amorphous As34Sb14Te52 / ML-r²SCAN+D3 (remark: a learned potential made the glass) / E_form 0.09 eV per atom
Ga0.53Ta0.47O1.97 glass / ML-DFT-r2SCAN (remark: a learned potential made the glass) / E_form -2.64 eV per atom
Se0.91As0.09 glass / ML-r²SCAN+D3 (remark: a learned potential made the glass) / E_form 0.07 eV per atom
Se0.59S0.22Sb0.19 glass / ML-r²SCAN+D3 (remark: a learned potential made the glass) / E_form -0.03 eV per atom
As0.3Se0.27Te0.23Sb0.2 glass / ML-r²SCAN+D3 (remark: a learned potential made the glass) / E_form 0.00 eV per atom
silicon tantalum lanthanum oxynitride glass (Si0.71Ta0.23La0.06O1.153N0.621) / ML-DFT-r2SCAN (remark: a learned potential made the glass) / E_form -2.21 eV per atom
As0.46Se0.28Sb0.26 glass / ML-r²SCAN+D3 (remark: a learned potential made the glass) / E_form 0.02 eV per atom
Te0.44Se0.22As0.21Ge0.13 glass / ML-r²SCAN+D3 (remark: a learned potential made the glass) / E_form 0.03 eV per atom
La0.55Al0.31Si0.14O1.57 glass / ML-DFT-r2SCAN (remark: a learned potential made the glass) / E_form -3.44 eV per atom
Sr0.44Ta0.32La0.2Si0.04O1.62 glass / ML-DFT-r2SCAN (remark: a learned potential made the glass) / E_form -3.24 eV per atom
amorphous Si44Al30Sc26 oxide / ML-DFT-r2SCAN (remark: a learned potential made the glass) / E_form -3.16 eV per atom
S0.35Sb0.28Se0.27Ge0.1 glass / ML-r²SCAN+D3 (remark: a learned potential made the glass) / E_form -0.22 eV per atom
tellurium lanthanum oxynitride glass (Te0.85La0.15O1.4N0.35) / ML-DFT-r2SCAN (remark: a learned potential made the glass) / E_form -1.51 eV per atom
amorphous Mg61Al21V18 oxide / ML-DFT-r2SCAN (remark: a learned potential made the glass) / E_form -2.85 eV per atom
aluminum silicon scandium lanthanum oxynitride glass (Al0.45Si0.3Sc0.2La0.05O1.159N0.327) / ML-DFT-r2SCAN (remark: a learned potential made the glass) / E_form -2.76 eV per atom
amorphous As65Ge7Se28 / ML-r²SCAN+D3 (remark: a learned potential made the glass) / E_form 0.04 eV per atom